Surrogate-model predictions

Formula, Symmetry, System, Method, Result
wurtzite BeO, -, pair made of an I-on-O substitution and a Sr-on-Be substitution (I_{O}–Sr_{Be}), ML-HSE, E_bind for neutral defects (positive means attraction) 1.31 eV
monoclinic HfO2, P21/c, interstitial Be next to interstitial Hf, surrogate HSE, E_bind for neutral defects (positive means attraction) 1.23 eV
GaP, -, pair made of a Na-on-Ga substitution and interstitial O (Na_{Ga}–O_{i}), estimated HSE, E_bind for Fermi level at the conduction band minimum (positive means attraction) 0.28 eV
β-N4Si3, -, pair made of a Mg-on-Si substitution and interstitial Li (Mg_{Si}–Li_{i}), ML-estimated HSE, E_bind for (Mg_{Si}–Li_{i})^× formed from Mg_{Si}′ + Li_{i}^• (positive means attraction) 1.01 eV
InP, -, pair made of a Sn-on-In substitution and an Y-on-In substitution (Sn_{In}–Y_{In}), ML-estimated HSE, E_bind for (Sn_{In}–Y_{In})^• formed from Sn_{In}^• + Y_{In}^× (positive means attraction) 0 eV
monoclinic Ga2O3, -, pair made of a C-on-Ga substitution and a C-on-Ga substitution (C_{Ga}–C_{Ga}), ML-HSE, E_bind for Fermi level at the host's own trapped hole's level (positive means attraction) 0.67 eV
3C-SiC, F-43m, O on C's site next to interstitial Cr, surrogate HSE, E_bind for Fermi level at the conduction band minimum (positive means attraction) 1.68 eV
BN, "F-43m, #216", pair made of a Mg-on-B substitution and a Sr-on-B substitution (Mg_{B}–Sr_{B}), ML-HSE, E_bind for (Mg_{B}–Sr_{B})′ formed from Mg_{B}′ + Sr_{B}^× (positive means attraction) 0.78 eV